Surrogate-model predictions

ML-r²SCAN+rVV10 run on Fm-3m LaMg3(111) on P42/mnm TiO2(101) (remark: this method failed a lab check: work of separation) finished: separation work = 2.18 J m⁻²
ML-r²SCAN+rVV10 run on Ta(100)/PtO2(100) interface (remark: this method failed a lab check: work of separation) finished: separation work = 5.34 J m⁻²
ML-r²SCAN+rVV10 run on Nb3Au(110)/Ag(110) interface finished: separation work = 3.08 J m⁻²
ML-r²SCAN+rVV10 run on P213 RuSi(110) on P213 OsSi(110) finished: separation work = 5.67 J m⁻²
ML-r²SCAN+rVV10 run on BaAg5(11-21)/Nb2Se3(10-1) interface finished: separation work = 1 J m⁻²
ML-r²SCAN+rVV10 run on Imma SiB3(010) on Imma Zn2SnO4(010) [spinel (110)] finished: separation work = 4.09 J m⁻²
ML-r²SCAN+rVV10 run on Cs(100)/ZrB2(10-11) interface finished: separation work = 0.83 J m⁻²
ML-r²SCAN+rVV10 run on Tl(0001)/TiO2-terminated cubic perovskite-structured SrTiO3(001) stack (remark: this method failed a lab check: a work of adhesion's change between two substrates) finished: ideal work of separation (W_sep) = 0.65 J m⁻²
ML-r²SCAN+rVV10 run on Nb5Si3(110)/monoclinic MoO2(10-1) interface finished: separation work = 3.14 J m⁻²
ML-r²SCAN+rVV10 run on HfSe3(10-1)/CdTe(110) interface finished: separation work = 0.23 J m⁻²
ML-r²SCAN+rVV10 run on P6/mmm TaB2(10-11) on P2/c MgWO4(010) (remark: this method failed a lab check: work of separation) finished: separation work = 0.56 J m⁻²
ML-r²SCAN+rVV10 run on BiTi8O7(010)/MgIn2S4(100) interface (remark: this method failed a lab check: work of separation) finished: separation work = 1.25 J m⁻²
ML-r²SCAN+rVV10 run on TmIn3(110)/WSi2(001) interface finished: separation work = 2.42 J m⁻²
ML-r²SCAN+rVV10 run on SrTl(111)/CuScS2(11-20) interface (remark: this method failed a lab check: work of separation) finished: separation work = 1.12 J m⁻²
ML-r²SCAN+rVV10 run on Ho(10-11)/AlInN2(110) [wurtzite (10-10)] interface (remark: this method failed a lab check: work of separation) finished: separation work = 2.97 J m⁻²
ML-r²SCAN+rVV10 run on NbPd3(001)/ZnGeP2(110) interface (remark: this method failed a lab check: work of separation) finished: separation work = 3.04 J m⁻²
ML-r²SCAN+rVV10 run on I4/mcm Ta2Ni(110) on C2/m Ti8Se3(001) finished: separation work = 3.84 J m⁻²
ML-r²SCAN+rVV10 run on Cu3Au(100)/Cs2SnCl6(111) interface (remark: this method failed a lab check: work of separation) finished: separation work = 1.06 J m⁻²
ML-r²SCAN+rVV10 run on Ag(001)/calcite-structured MgCO3(10−14) stack (remark: this method failed a lab check: a work of adhesion's change between two substrates) finished: ideal work of separation (W_sep) = 0.47 J m⁻²
ML-r²SCAN+rVV10 run on TiGe2(010)/CaI2(0001) interface (remark: this method failed a lab check: work of separation) finished: separation work = 0.22 J m⁻²
ML-r²SCAN+rVV10 run on Co2MnSi(111)/LaRh2(111) interface finished: separation work = 3.21 J m⁻²
ML-r²SCAN+rVV10 run on TmMg(100)/LaTaO4(001) interface (remark: this method failed a lab check: work of separation) finished: separation work = 1.72 J m⁻²
ML-r²SCAN+rVV10 run on HfC(100)/Ni2In3(01-11) interface finished: separation work = 1.59 J m⁻²
ML-r²SCAN+rVV10 run on Cmcm Y3Ge4(001) on Pnnm CaBr2(010) (remark: this method failed a lab check: work of separation) finished: separation work = 0.59 J m⁻²
ML-r²SCAN+rVV10 run on I4/mcm TlInTe2(110) on I-42d CdSiAs2(110) finished: separation work = 0.95 J m⁻²
ML-r²SCAN+rVV10 run on Pm-3m Mg3NF3(100) on F-43m LuNiSb(110) finished: separation work = 0.86 J m⁻²
ML-r²SCAN+rVV10 run on TaB2(0001)/Dy(10-11) interface finished: separation work = 4.35 J m⁻²
ML-r²SCAN+rVV10 run on P4/mmm TiAl(101) on P42/mbc SeO2(100) (remark: this method failed a lab check: work of separation) finished: separation work = 2.9 J m⁻²
ML-r²SCAN+rVV10 run on MgB2(10-11)/ErMg(111) interface finished: separation work = 2.48 J m⁻²
ML-r²SCAN+rVV10 run on hexagonal BN(0001)/K2S(111) interface finished: separation work = 0.24 J m⁻²
ML-r²SCAN+rVV10 run on TiIr3(111)/Zn(0001) interface finished: separation work = 3.25 J m⁻²
ML-r²SCAN+rVV10 run on P-6m2 WC(10-10) on F-43m AlSb(110) (remark: this method failed a lab check: work of separation) finished: separation work = 1.69 J m⁻²